Within ML-DFT-r2SCAN, crystalline ReZr in contact with a-HfO2, interfacial oxygen 2 nm⁻² (remark: a learned potential made the glass; this method failed a lab check) is found to have an effective gate work function φm,eff of 3.63 eV.
Hf3Ru in contact with a-ZrO2, interfacial oxygen 7 nm⁻² was studied in ML-DFT-r2SCAN (remark: a learned potential made the glass; this method failed a lab check), where its effective gate work function φm,eff equals 3.55 eV.
Y3Nb on amorphous SiO2 was studied in ML-DFT-r2SCAN (remark: a learned potential made the glass; this method failed a lab check), where its effective gate work function φm,eff equals 3.20 eV.
Within ML-DFT-r2SCAN, ScTa in contact with a-Al2O3, interfacial oxygen 7 nm⁻² (remark: a learned potential made the glass; this method failed a lab check) is found to have an effective gate work function φm,eff of 3.24 eV.
Within ML-DFT-r2SCAN, V3Nb in contact with a-ZrO2 (remark: a learned potential made the glass; this method failed a lab check) is found to have an effective gate work function φm,eff of 3.91 eV.
NiSb in contact with a-HfSiO4 was studied in ML-DFT-r2SCAN (remark: a learned potential made the glass; this method failed a lab check), where its effective gate work function φm,eff equals 4.89 eV.
Mg3La in contact with a-SiO2 was studied in ML-DFT-r2SCAN (remark: a learned potential made the glass; this method failed a lab check), where its effective gate work function φm,eff equals 3.26 eV.
Within ML-DFT-r2SCAN, crystalline TaWN2 in contact with a-HfO2 (remark: a learned potential made the glass; this method failed a lab check) is found to have an effective gate work function φm,eff of 4.60 eV.
Within ML-DFT-r2SCAN, Pb in contact with a-HfSiO4 (remark: a learned potential made the glass; this method failed a lab check) is found to have an effective gate work function φm,eff of 4.23 eV.
Within ML-DFT-r2SCAN, crystalline Ti3AlN4 in contact with a-HfSiO4 (remark: a learned potential made the glass; this method failed a lab check) is found to have an effective gate work function φm,eff of 3.85 eV.
Within ML-DFT-r2SCAN, crystalline WZr in contact with a-Al2O3 (remark: a learned potential made the glass; this method failed a lab check) is found to have an effective gate work function φm,eff of 3.77 eV.
Within ML-DFT-r2SCAN, Au3Ba in contact with a-HfO2, interfacial oxygen 4.5 nm⁻² (remark: a learned potential made the glass; this method failed a lab check) is found to have an effective gate work function φm,eff of 4.51 eV.
Within ML-DFT-r2SCAN, crystalline Mo3Ti in contact with a-HfO2, interfacial oxygen 7 nm⁻² (remark: a learned potential made the glass; this method failed a lab check) is found to have an effective gate work function φm,eff of 4.22 eV.
Within ML-DFT-r2SCAN, PtTa in contact with a-Al2O3, interfacial oxygen 2 nm⁻² (remark: a learned potential made the glass; this method failed a lab check) is found to have an effective gate work function φm,eff of 4.42 eV.
Within ML-DFT-r2SCAN, BaZr in contact with a-SiO2 (remark: a learned potential made the glass; this method failed a lab check) is found to have an effective gate work function φm,eff of 2.80 eV.
crystalline CuNb on amorphous HfSiO4 was studied in ML-DFT-r2SCAN (remark: a learned potential made the glass; this method failed a lab check), where its effective gate work function φm,eff equals 4.13 eV.
Zr3Be in contact with a-HfSiO4 was studied in ML-DFT-r2SCAN (remark: a learned potential made the glass; this method failed a lab check), where its effective gate work function φm,eff equals 3.89 eV.
Within ML-DFT-r2SCAN, crystalline Pt3BaC4 in contact with a-HfO2, interfacial oxygen 2 nm⁻² (remark: a learned potential made the glass; this method failed a lab check) is found to have an effective gate work function φm,eff of 4.17 eV.
Within ML-DFT-r2SCAN, crystalline TaPbC2 in contact with a-HfO2 (remark: a learned potential made the glass; this method failed a lab check) is found to have an effective gate work function φm,eff of 4.34 eV.
Within ML-DFT-r2SCAN, InCr in contact with a-HfSiO4 (remark: a learned potential made the glass; this method failed a lab check) is found to have an effective gate work function φm,eff of 4.26 eV.
Within ML-DFT-r2SCAN, NbY in contact with a-HfO2 (remark: a learned potential made the glass; this method failed a lab check) is found to have an effective gate work function φm,eff of 3.30 eV.
Within ML-DFT-r2SCAN, TcY3 in contact with a-HfO2 (remark: a learned potential made the glass; this method failed a lab check) is found to have an effective gate work function φm,eff of 3.27 eV.
Ti3Ag in contact with a-Al2O3, interfacial oxygen 4.5 nm⁻² was studied in ML-DFT-r2SCAN (remark: a learned potential made the glass; this method failed a lab check), where its effective gate work function φm,eff equals 3.78 eV.
Within ML-DFT-r2SCAN, crystalline RhW on amorphous HfO2 (remark: a learned potential made the glass; this method failed a lab check) is found to have an effective gate work function φm,eff of 4.34 eV.